Estimates for ideal, clean interfaces

TiSi(210) deposited on NbP(103)
functional: ML-r2SCAN+rVV10
work of separation W_sep: 2.5 J/m²

TlBr(110) deposited on LiZnP(110)
functional: ML-r2SCAN+rVV10
work of separation W_sep: 0.8 J/m²

Pt₂Si(112) deposited on Zn(101̄0)
functional: ML-r2SCAN+rVV10
work of separation W_sep: 2.4 J/m²

SrAg₅(112̄1) deposited on Pd₃B(010)
functional: ML-r2SCAN+rVV10
work of separation W_sep: 2.5 J/m²

YNi₂(110) deposited on ZnO₂H₂(001)
functional: ML-r2SCAN+rVV10
remark: this method failed a lab check: work of separation
work of separation W_sep: 2 J/m²

MgB₂(101̄1) deposited on MgTiO₃(0001)
functional: ML-r2SCAN+rVV10
remark: this method failed a lab check: work of separation
work of separation W_sep: 1.2 J/m²

Ni₃N(101̄1) deposited on SrCaSi(100)
functional: ML-r2SCAN+rVV10
remark: this method failed a lab check: work of separation
work of separation W_sep: 2.5 J/m²

Pnma NiGe(001) on P63/mmc Mo2GaC(10-12)
functional: ML-r2SCAN+rVV10
work of separation W_sep: 2.7 J/m²

Hf₃AlN(001) deposited on CuSe₂(010)
functional: ML-r2SCAN+rVV10
work of separation W_sep: 3 J/m²

Ca(111) on KCl(001)
functional: ML-r2SCAN+rVV10
remark: this method failed a lab check: a work of adhesion's change between two substrates
work of separation W_sep: 0.2 J/m²

P3112 V6C5(0001) on P42/mnm GeO2(101)
functional: ML-r2SCAN+rVV10
remark: this method failed a lab check: work of separation
work of separation W_sep: 3.5 J/m²

HfS₂(0001) deposited on Li₂CeP₂(101̄1)
functional: ML-r2SCAN+rVV10
work of separation W_sep: 0.4 J/m²

Nb₃Au(110) deposited on MoSi₂(101)
functional: ML-r2SCAN+rVV10
work of separation W_sep: 4.5 J/m²

Fd-3m LaRu2(100) on Fm-3m LaH2(110)
functional: ML-r2SCAN+rVV10
work of separation W_sep: 2.2 J/m²

Cr₂AlC(0001) deposited on RbErS₂(101̄4)
functional: ML-r2SCAN+rVV10
remark: this method failed a lab check: work of separation
work of separation W_sep: 1.5 J/m²

Pnma BiF3(101) on P4/n SrBr2(110)
functional: ML-r2SCAN+rVV10
work of separation W_sep: 0.6 J/m²

P63/mmc Nb2GaC(0001) on R-3m KLaTe2(0001)
functional: ML-r2SCAN+rVV10
remark: this method failed a lab check: work of separation
work of separation W_sep: 0.4 J/m²

HfSiS(001) deposited on Th₃N₄(0001)
functional: ML-r2SCAN+rVV10
remark: this method failed a lab check: work of separation
work of separation W_sep: 0.7 J/m²

RuAl(110) deposited on ZrMo₂(110)
functional: ML-r2SCAN+rVV10
work of separation W_sep: 4.7 J/m²

PtIn₂(111) deposited on LaGa₂(101̄1)
functional: ML-r2SCAN+rVV10
work of separation W_sep: 1.9 J/m²

NiSb(101̄0) deposited on PdS(101)
functional: ML-r2SCAN+rVV10
remark: this method failed a lab check: work of separation
work of separation W_sep: 1.4 J/m²

InGaO₃(0001) deposited on PtF₄(110)
functional: ML-r2SCAN+rVV10
work of separation W_sep: 1.7 J/m²

Pm-3m CuAu3(100) on R-3 Pd20Te7(11-20)
functional: ML-r2SCAN+rVV10
work of separation W_sep: 2.5 J/m²

Fd-3m ScNi2(111) on R-3m KTbS2(0001)
functional: ML-r2SCAN+rVV10
remark: this method failed a lab check: work of separation
work of separation W_sep: 0.4 J/m²